Machine-learning estimates, not calculations

Compound	Symmetry	System	Theory	Result
rutile SnO2	P42/mnm	Ga on Sn's site next to Ge on Sn's site	ML-estimated HSE06 hybrid DFT	pair binding energy for Ga_Sn^0 + Ge_Sn^0 ⇌ (Ga_Sn–Ge_Sn)^0 (isolated defects minus complex) 0.24 eV
wurtzite gallium nitride	-	Ni interstitial next to interstitial Ga (Ni_i–Ga_i)	ML-estimated HSE06 hybrid DFT	pair binding energy for Ga_i^3+ + Ni_i^0 ⇌ (Ga_i–Ni_i)^3+ (isolated defects minus complex) 0.51 eV
α-quartz SiO2	P3221	P on Si's site next to interstitial Na	estimated HSE06 hybrid DFT	pair binding energy for P_Si^- + Na_i^- ⇌ (P_Si–Na_i)^2- (isolated defects minus complex) 0.53 eV
alpha-quartz germanium dioxide	-	Li interstitial next to a Ge-site vacancy (Li_i–V_Ge)	ML-predicted HSE06 hybrid DFT	pair binding energy for V_Ge^4- + Li_i^+ ⇌ (V_Ge–Li_i)^3- (isolated defects minus complex) 5.06 eV
zinc blende Si0.5Ge0.5	-	vanadium interstitial next to a Ni interstitial, an ordered alloy	surrogate HSE06 hybrid DFT	pair binding energy for Ni_i^0 + vanadium_i^0 ⇌ (Ni_i–vanadium_i)^0 (isolated defects minus complex) 0.46 eV
alpha-alumina	R-3c	vanadium interstitial next to a Cu interstitial	estimated HSE06 hybrid DFT	pair binding energy for Cu_i^+ + vanadium_i^+ ⇌ (Cu_i–vanadium_i)^2+ (isolated defects minus complex) 0.3 eV
β-Si3N4	P63/m	S on N's site next to interstitial Si	ML-predicted HSE06 hybrid DFT	pair binding energy for S_N^+ + Si_i^0 ⇌ (S_N–Si_i)^+ (isolated defects minus complex) 0.8 eV
zincite (zinc oxide)	-	F interstitial next to substitutional N on the O site (F_i–N_O)	surrogate HSE06 hybrid DFT	pair binding energy for N_O^+ + F_i^0 ⇌ (N_O–F_i)^+ (isolated defects minus complex) 1.99 eV